Estimates for ideal, clean interfaces

film of cubic CdF2(111) on cubic CaO(100) | ML-estimated r²SCAN+rVV10 | interfacial work of separation 1 J/m^2
film of orthorhombic AlGaN2(100) [wurtzite (11-20)] on monoclinic Nb2O5(100) | ML-estimated r²SCAN+rVV10 | interfacial work of separation 2.6 J/m^2